Machine-learning estimates, not calculations

Q: What does ML-predicted r2SCAN+rVV10 give for a film of Fm-3m Au(100) on Fm-3m HgF2(111) (remark: this method failed a lab check: work of separation)?
A: The separation work is 0.9 J/m^2.

Q: What does ML-predicted r2SCAN+rVV10 give for a film of F-43m GaAs(110) on R-3c AlF3(11-20)?
A: The separation work is 0.5 J/m^2.

Task: estimate the ML-predicted r2SCAN+rVV10 result for R-3c Ni3C(11-23) on Pm-3m YbHg(111).
Answer: separation work 2.7 J/m^2

Q: What does ML-predicted r2SCAN+rVV10 give for a film of F-43m GaN(111)B on P42/nmc HfO2(101)?
A: The separation work is 2.8 J/m^2.

Task: estimate the ML-predicted r2SCAN+rVV10 result for a film of C2/m TaAs2(10-1) on Im-3m Li(111).
Answer: separation work 2.1 J/m^2

Q: What does ML-predicted r2SCAN+rVV10 give for a film of Fm-3m Rh(111) on Pnma Ni2Ge(100)?
A: The separation work is 3.6 J/m^2.

Q: What does ML-predicted r2SCAN+rVV10 give for the interface between NiAl(110) and Si-terminated W5Si3(110) (remark: this method has passed no lab check, and failed one on pairs that react)?
A: The ideal work of separation (W_sep) is 2.8 J/m^2.

Q: What does ML-predicted r2SCAN+rVV10 give for I4/mcm V5Si3(100) on Im-3m Na(100)?
A: The separation work is 1.4 J/m^2.

Task: estimate the ML-predicted r2SCAN+rVV10 result for a film of I-4 Zr3Te(101) on I41/amd ScPO4(100) (remark: this method failed a lab check: work of separation).
Answer: separation work 1.2 J/m^2

Task: estimate the ML-predicted r2SCAN+rVV10 result for a film of Fm-3m NaCl(100) on Fm-3m SnF3(100).
Answer: separation work 0.3 J/m^2

Task: estimate the ML-predicted r2SCAN+rVV10 result for Pm-3m PaIr3(100) on P63/mmc Cr2AlC(0001).
Answer: separation work 5.5 J/m^2

Q: What does ML-predicted r2SCAN+rVV10 give for a film of C2/m Pt3Si(10-1) on Pm-3m Pd3Sn(110)?
A: The separation work is 3.2 J/m^2.

Q: What does ML-predicted r2SCAN+rVV10 give for the interface between Cu3Au(111) and ZnO(11−20) (remark: this method failed a lab check: a work of adhesion's change between two substrates)?
A: The ideal work of separation (W_sep) is 1.3 J/m^2.

Task: estimate the ML-predicted r2SCAN+rVV10 result for a film of Im-3m Ir3Ge7(110) on Im-3m Cr(100).
Answer: separation work 3.1 J/m^2

Task: estimate the ML-predicted r2SCAN+rVV10 result for a film of P63/mmc MnAs(10-10) on P6/mmm ZrB2(10-11).
Answer: separation work 2.1 J/m^2

Q: What does ML-predicted r2SCAN+rVV10 give for a film of Pmn21 Ag3PS4(010) on P-3m1 ZrSe2(0001)?
A: The separation work is 0.3 J/m^2.

Q: What does ML-predicted r2SCAN+rVV10 give for I41/amd Mg2NF(101) on P2/c ZnWO4(111)?
A: The separation work is 0.8 J/m^2.

Task: estimate the ML-predicted r2SCAN+rVV10 result for P63/mcm Hf5Si3(10-10) on Pnma MoO3(100) (remark: this method failed a lab check: work of separation).
Answer: separation work 4 J/m^2

Task: estimate the ML-predicted r2SCAN+rVV10 result for the interface between Sr(111) and YB2(10−11) (remark: this method has passed no lab check, and failed one on pairs that react).
Answer: ideal work of separation (W_sep) 1.4 J/m^2

Q: What does ML-predicted r2SCAN+rVV10 give for R-3c Ni3C(01-12) on Pm-3m TmTl(111)?
A: The separation work is 3.6 J/m^2.

Task: estimate the ML-predicted r2SCAN+rVV10 result for a film of Pbcn CaNb2O6(010) on F-43m BeSe(100).
Answer: separation work 1.6 J/m^2

Task: estimate the ML-predicted r2SCAN+rVV10 result for a film of I4/mmm Pa(101) on Cmcm HfGe2(001).
Answer: separation work 3.3 J/m^2

Q: What does ML-predicted r2SCAN+rVV10 give for a film of P63/mcm Zr5Si3(10-11) on Pm-3m CuAu3(110)?
A: The separation work is 3.6 J/m^2.

Task: estimate the ML-predicted r2SCAN+rVV10 result for the interface between CuZn(110) and Pd2Si(11−21) (remark: this method has passed no lab check, and failed one on pairs that react).
Answer: ideal work of separation (W_sep) 2.7 J/m^2